Surrogate-model predictions

Formula & Theory & Remark & Work of interfacial separation [J/m2] \\
\hline
Nb(110) (Im-3m) on a ScN(100) (Fm-3m) substrate & estimated r2SCAN+rVV10 & this method failed a lab check: work of separation & 2.11 \\
Fm-3m NiSi2(110) on P-3m1 Ta2C(0001) & estimated r2SCAN+rVV10 & - & 4.34 \\
Ca3SnO(110) (Pm-3m) on a SiO2(10-11) (P3221) substrate & estimated r2SCAN+rVV10 & - & 2.78 \\
YPt3(100) (Pm-3m) on a ThN(100) (Fm-3m) substrate & estimated r2SCAN+rVV10 & - & 3.67 \\